Estimated by a model fitted to DFT

crystalline InGaZnO4, with Ga and Zn ordered in rows, O on Ga's site next to interstitial Zn / surrogate HSE06 / pair binding energy (O_Ga(-1) + Zn_i(+2) + e⁻ → O_Ga–Zn_i(0)) 3.1 eV
wurtzite GaN, O on N's site next to interstitial Li / ML-estimated HSE06 / binding energy when E_F lies at mid-gap -0.55 eV
C [Fd-3m], interstitial K and O at a site normally held by C on neighbouring sites / estimated HSE06 / fixed-charge binding energy for O_C(-1) + K_i(+1) → O_C–K_i(0) 3.43 eV
zinc-blende ZnTe, V_Te-V_Te pair / ML-HSE06 / complex binding energy with E_F at mid-gap 0.41 eV
zinc-blende ZnS, complex of substitutional P on the S sublattice and substitutional Si on the S sublattice / estimated HSE06 / binding energy (positive if they attract) (P_S(-1) + Si_S(-1) → P_S–Si_S(-2)) -0.08 eV
Cu2O [Pn-3m], single Ca atom replacing Cu and a single Cu vacancy on neighbouring sites / estimated HSE06 / binding energy of the neutral pair 3.04 eV
zinc-blende GaAs, substitutional P on the Ga sublattice next to a Si atom occupying an As site / ML-predicted HSE06 / binding energy associated with P_Ga(+2) + Si_As(-1) → P_Ga–Si_As(+1) 1.07 eV
fluorite CaF2, nearest-neighbour configuration of an extra Co atom between lattice sites and interstitial C / estimated HSE06 / equilibrium binding energy at mid-gap 0.73 eV
silicon, extra Ni atom between lattice sites paired with Pt substituting for Si at nearest-neighbour distance / ML-estimated HSE06 / charge-neutral pair binding energy 0.53 eV
monoclinic HfO2, substitutional La on the Hf site and interstitial F side by side / surrogate HSE06 / binding energy (positive if they attract) (Fermi level at the host's own trapped hole's level) 1.34 eV
corundum (Al2O3), Na_Al substitutional defect next to Ga on the Al sublattice / ML-HSE06 / complex binding energy with E_F at the conduction band's bottom -1.18 eV
beta-Ga2O3, Al_Ga-K_Ga pair / ML-predicted HSE06 / energy lowering upon pairing, Al_Ga(0) + K_Ga(+1) → Al_Ga–K_Ga(+1) 0.26 eV